# Machine-learning estimates for possibly hypothetical materials

Q: What does ML-r²SCAN+rVV10 give for single-layer arsenene in contact with Hf(0001)?
A: The unrelaxed work of separation is 3.54 J/m².

Task: estimate the ML-DFT (r2SCAN) result for Zr5Mo3N [P63/mcm].
Answer: resistivity at 300 K 123 μΩ cm

Task: estimate the ML-r²SCAN+rVV10 result for P4/nmm Bi2OS2(001) on P-4m2 InGaP2(112) [zincblende (110)] (remark: this method failed a lab check).
Answer: work of separation 0.48 J/m²

Task: estimate the ML-hybrid DFT (HSE06) result for PbGeO4 [I-4].
Answer: predicted band gap 3.11 eV

Q: What does ML-DFT (r2SCAN) give for amorphous Mo0.59B0.34Si0.07 (remark: a learned potential made the glass)?
A: The density is 8.40 g/cm³.

Task: estimate the ML-r²SCAN+rVV10 result for two-layer NiGa2S4 (remark: this method failed a lab check).
Answer: work of separation 0.271 J/m²

Q: What does ML-r²SCAN on a learned potential's paths give for magnesium vacancy diffusion in MgSe (magnesium selenide) [Fm-3m] (ion charge: 2, path: the easiest)?
A: The migration barrier is 1.04 eV.

Task: estimate the ML-r²SCAN+rVV10 result for amorphous La93Si7 oxide (remark: a learned potential made the glass).
Answer: density 6.07 g/cm³